Estimates, from a fitted model

For each compound: ML-estimated band-gap energy [eV]; ML-estimated average volume per atom [Å³]; ML-estimated Young's modulus [GPa]; ML-estimated shear modulus [GPa]
Bi4Ge0.5Si2.5O12 is 4.29, 14.3, 110, 47.8
Sn0.7Co0.3O2 is 2.03, 11.2, 230, 85
tribarium diphosphide (Ba3P2) is 1.09, 35, 42, 16.7
B0.99Co0.01Cl3 is 4.89, 26, 10, 3.80
Cu1.001Al1.7544Ga2.6316Se8.613 is 2.10, 24, 60, 23.4
triclinic SrSc2(SiO3)4 (P-1) is 6.46, 12.0, 170, 63
orthorhombic CaS0.7Se0.3 (Pnma) is 4.12, 24, 90, 39.8
ErAuW2O9 is 2.82, 12.8, 120, 45.0